# Surrogate-model predictions (not simulated directly)

When Ag2CaF4 [Cmmm] is calculated with ML-r²SCAN (remark: without LO-TO splitting), the maximum zone-center phonon frequency (no LO-TO splitting) is 400 cm^-1. When GaLuO3 [P63cm] is calculated with ML-r2SCAN+rVV10 (remark: without LO-TO splitting), the maximum zone-center phonon frequency (no LO-TO splitting) is 721 cm^-1. We ran ML-r2SCANh on Mg3N4SrTi [Cm] (remark: without LO-TO splitting) and found that its maximum zone-center phonon frequency (no LO-TO splitting) is 788 cm^-1. We ran ML-r²SCAN on Ca2CdH8Zn [P2/c] (remark: without LO-TO splitting) and found that its maximum zone-center phonon frequency (no LO-TO splitting) is 1646 cm^-1. We ran ML-r²SCAN on Y4Os6O19 [I23] (remark: without LO-TO splitting) and found that its maximum zone-center phonon frequency (no LO-TO splitting) is 754 cm^-1. When O4SZn5 [I4/mmm] is calculated with ML-r²SCAN (remark: without LO-TO splitting), the maximum zone-center phonon frequency (no LO-TO splitting) is 506 cm^-1. When Ra2AuTe2Cl2 [P-4m2] is calculated with ML-r2SCAN+rVV10 (remark: without LO-TO splitting), the maximum zone-center phonon frequency (no LO-TO splitting) is 181 cm^-1. We ran ML-r²SCAN on Al2Ca2CrO8 [P21] (remark: without LO-TO splitting) and found that its maximum zone-center phonon frequency (no LO-TO splitting) is 997 cm^-1.